Estimated by a model fitted to DFT

{"formula": "FeB(001) (Pnma)/Li2Se(110) (Fm-3m)", "xc": "ML-predicted r2SCAN+rVV10", "remark": "this method failed a lab check: work of separation", "work of separation [J m-2]": 0.9}
{"formula": "P4/nmm LaOF(101) on Fm-3m NaCl(110)", "xc": "ML-predicted r2SCAN+rVV10", "work of separation [J m-2]": 0.47}
{"formula": "Pm-3m LaCd(110) on Fm-3m KCl(110)", "xc": "ML-predicted r2SCAN+rVV10", "remark": "this method failed a lab check: work of separation", "work of separation [J m-2]": 0.49}
{"formula": "MoP(10-10) (P-6m2)/LaOCl(001) (P4/nmm)", "xc": "ML-predicted r2SCAN+rVV10", "remark": "this method failed a lab check: work of separation", "work of separation [J m-2]": 0.29}
{"formula": "Rh(111) on Mo2N(101) (anti-anatase structure)", "xc": "ML-predicted r2SCAN+rVV10", "remark": "this method has passed no lab check, and failed one on pairs that react", "work of separation [J m-2]": 4.11}
{"formula": "YPt2(111) (Fd-3m)/Ti2GaN(10-11) (P63/mmc)", "xc": "ML-predicted r2SCAN+rVV10", "work of separation [J m-2]": 3.28}
{"formula": "Fddd RuAl2(001) on P-3m1 Ge2As2Te5(0001)", "xc": "ML-predicted r2SCAN+rVV10", "work of separation [J m-2]": 1.26}
{"formula": "CrB4(001) (Pnnm)/TaB2(0001) (P6/mmm)", "xc": "ML-predicted r2SCAN+rVV10", "work of separation [J m-2]": 5.37}
{"formula": "Ti2AlN(0001) (P63/mmc)/Na(110) (Im-3m)", "xc": "ML-predicted r2SCAN+rVV10", "work of separation [J m-2]": 1.63}
{"formula": "Pm-3m HfRu(110) on I-42d ZnGeP2(110)", "xc": "ML-predicted r2SCAN+rVV10", "remark": "this method failed a lab check: work of separation", "work of separation [J m-2]": 2.9}
{"formula": "RuAl(110) on MoSi-ended Mo3Si(001) (A15 structure)", "xc": "ML-predicted r2SCAN+rVV10", "remark": "this method has passed no lab check, and failed one on pairs that react", "work of separation [J m-2]": 4.37}
{"formula": "P-3m1 Ti2O(0001) on Pm-3n Nb3Sn(100)", "xc": "ML-predicted r2SCAN+rVV10", "work of separation [J m-2]": 3.95}
{"formula": "ZrRh3(100) (Pm-3m)/BaSnO3(100) (Pm-3m)", "xc": "ML-predicted r2SCAN+rVV10", "remark": "this method failed a lab check: work of separation", "work of separation [J m-2]": 2.64}
{"formula": "Rh(111) (Fm-3m)/BAs(110) (F-43m)", "xc": "ML-predicted r2SCAN+rVV10", "remark": "this method failed a lab check: work of separation", "work of separation [J m-2]": 3.48}
{"formula": "CoPt(001) (P4/mmm)/Ho(0001) (P63/mmc)", "xc": "ML-predicted r2SCAN+rVV10", "work of separation [J m-2]": 4.66}
{"formula": "Zr3GeO8(001) (I-42m)/SiO2(001) (I-42d)", "xc": "ML-predicted r2SCAN+rVV10", "work of separation [J m-2]": 2.81}
{"formula": "VB(010) (Cmcm)/YSb(100) (Fm-3m)", "xc": "ML-predicted r2SCAN+rVV10", "work of separation [J m-2]": 3.11}
{"formula": "P-4m2 InGaP2(100) [zincblende (110)] on Fm-3m NaCl(100)", "xc": "ML-predicted r2SCAN+rVV10", "work of separation [J m-2]": 0.35}
{"formula": "PrMg(100) (Pm-3m)/Ti4O5(101) (I4/m)", "xc": "ML-predicted r2SCAN+rVV10", "work of separation [J m-2]": 2.9}
{"formula": "CdSe(11-20) (P63mc)/ZnAs(100) (Pbca)", "xc": "ML-predicted r2SCAN+rVV10", "work of separation [J m-2]": 0.64}
{"formula": "Im-3m Ta(110) on P63/mcm Ti5Si3(10-10)", "xc": "ML-predicted r2SCAN+rVV10", "work of separation [J m-2]": 4.51}
{"formula": "Ru(10-10) (P63/mmc)/PdHg(110) (P4/mmm)", "xc": "ML-predicted r2SCAN+rVV10", "work of separation [J m-2]": 3.04}
{"formula": "Cmcm InBr(110) on P212121 Ag2SiO3(010)", "xc": "ML-predicted r2SCAN+rVV10", "work of separation [J m-2]": 0.97}
{"formula": "Nb3Ge(100) (Pm-3n)/Xe(111) (Fm-3m)", "xc": "ML-predicted r2SCAN+rVV10", "remark": "this method failed a lab check: work of separation", "work of separation [J m-2]": 0.24}
{"formula": "YMg(110) (Pm-3m)/CrB4(101) (Pnnm)", "xc": "ML-predicted r2SCAN+rVV10", "work of separation [J m-2]": 2.98}
{"formula": "I4/mcm Fe2B(211) on Pm-3m VRh3(110)", "xc": "ML-predicted r2SCAN+rVV10", "work of separation [J m-2]": 4.78}
{"formula": "V-terminated VB2(0001) (aluminium diboride type) with an Ag(001) overlayer", "xc": "ML-predicted r2SCAN+rVV10", "remark": "this method has passed no lab check, and failed one on pairs that react", "work of separation [J m-2]": 3.18}
{"formula": "Ru(10-10) (P63/mmc)/Re(0001) (P63/mmc)", "xc": "ML-predicted r2SCAN+rVV10", "work of separation [J m-2]": 5.87}
{"formula": "P6/mmm YGa2(10-11) on P-3m1 MgI2(0001)", "xc": "ML-predicted r2SCAN+rVV10", "remark": "this method failed a lab check: work of separation", "work of separation [J m-2]": 0.25}
{"formula": "NbB(111) (CrB type) with a Ru(0001) overlayer", "xc": "ML-predicted r2SCAN+rVV10", "remark": "this method has passed no lab check, and failed one on pairs that react", "work of separation [J m-2]": 5.29}
{"formula": "N-terminated Ti3AlN(111) (antiperovskite type) with a CuAu(101) overlayer", "xc": "ML-predicted r2SCAN+rVV10", "remark": "this method has passed no lab check, and failed one on pairs that react", "work of separation [J m-2]": 2.44}
{"formula": "Si2N2O(100) (Cmc21)/Sr3P2O8(01-12) (R-3m)", "xc": "ML-predicted r2SCAN+rVV10", "work of separation [J m-2]": 2.18}